{"formula": "triclinic Al₂MoO₆", "sg": "P1", "xc": "ML-HSE06 hybrid DFT", "estimated electronic band gap [eV]": 3.47}
{"formula": "rhombohedral Rb₁₄Sc₂Ni₁₃Pd₇O₃₇", "sg": "R3m", "xc": "ML-HSE06 hybrid DFT", "estimated electronic band gap [eV]": 2.74}
{"formula": "monoclinic ordered As₂Se₂.₂₅S₀.₇₅", "sg": "P2₁/c", "xc": "ML-DD-RSH-CAM with spin-orbit coupling", "estimated electronic band gap [eV]": 1.81}
{"formula": "monoclinic Dy₂TiCeTe₄", "sg": "P2/m", "xc": "ML-HSE06 hybrid DFT", "remark": "4f levels left out", "estimated electronic band gap [eV]": 0.00}
{"formula": "monoclinic ScLa₃O₆", "sg": "C2", "xc": "ML-HSE06 hybrid DFT", "estimated electronic band gap [eV]": 5.04}
{"formula": "triclinic Cu₂BaSiS₄", "sg": "P-1", "xc": "ML-GW (G0W0@r²SCAN)", "estimated electronic band gap [eV]": 2.73}
{"formula": "monoclinic Zn₄Cd₂CoSe₇", "sg": "C2/c", "xc": "ML-GW (G0W0@r²SCAN)", "estimated electronic band gap [eV]": 1.97}
{"formula": "Ca7PtGa16Te16Se16", "sg": "P2", "xc": "ML-HSEsol", "estimated electronic band gap [eV]": 1.50}
{"formula": "triclinic Gd₂(C₂O₄)(HNbO₃)₂·4H₂O", "sg": "P-1", "xc": "ML-HSE06 hybrid DFT", "estimated electronic band gap [eV]": 5.13}
{"formula": "orthorhombic Ra₂ZnSb₂", "sg": "Ibam", "xc": "ML-HSE06 hybrid DFT", "estimated electronic band gap [eV]": 0.89}
{"formula": "monoclinic Ti₉WN₄O₁₅", "sg": "P2₁/m", "xc": "ML-HSE06 hybrid DFT", "estimated electronic band gap [eV]": 2.24}
{"formula": "hexagonal K₆MgO₄", "sg": "P6₃mc", "xc": "ML-HSE06 hybrid DFT", "estimated electronic band gap [eV]": 3.28}
{"formula": "Tl10Hg5I4Cl6F10", "sg": "C2", "xc": "ML-HSE06 hybrid DFT", "estimated electronic band gap [eV]": 2.93}
{"formula": "triclinic C₁₇H₁₆O₂S", "sg": "P-1", "xc": "ML-HSE06 hybrid DFT", "estimated electronic band gap [eV]": 3.68}
{"formula": "triclinic Zn₈Pa₃AlF₄₄", "sg": "P1", "xc": "ML-HSE06 hybrid DFT", "estimated electronic band gap [eV]": 2.59}
{"formula": "rhombohedral Mn₄Pd₁₆C₃N₂", "sg": "R-3m", "xc": "ML-HSE06 hybrid DFT", "estimated electronic band gap [eV]": 0.00}
{"formula": "monoclinic YGaF₆", "sg": "C2/m", "xc": "ML-HSE06 hybrid DFT", "estimated electronic band gap [eV]": 8.77}
{"formula": "monoclinic ZrGa₉Si₂C₃N₉", "sg": "P2₁/m", "xc": "ML-HSE06 hybrid DFT", "estimated electronic band gap [eV]": 2.66}
{"formula": "Cs3Y(BO3)2", "sg": "Pnnm", "xc": "ML-HSE06 hybrid DFT", "estimated electronic band gap [eV]": 4.88}
{"formula": "trigonal Lu₂Sc₂C₃", "sg": "P3", "xc": "ML-HSE06 hybrid DFT", "estimated electronic band gap [eV]": 0.93}
{"formula": "tetragonal Au₃Bi₂Fe₂", "sg": "P4/mmm", "xc": "ML-HSE06 hybrid DFT", "estimated electronic band gap [eV]": 0.00}
{"formula": "cubic Be₂ZrGeO₆", "sg": "Fm-3m", "xc": "ML-HSE06 hybrid DFT", "estimated electronic band gap [eV]": 4.93}
{"formula": "monoclinic VNbSiTe₄", "sg": "P2₁", "xc": "ML-HSE06 hybrid DFT", "estimated electronic band gap [eV]": 0.61}
{"formula": "Cu4Ni3Cl2O14", "sg": "P2/m", "xc": "ML-DD-RSH-CAM with spin-orbit coupling", "estimated electronic band gap [eV]": 3.63}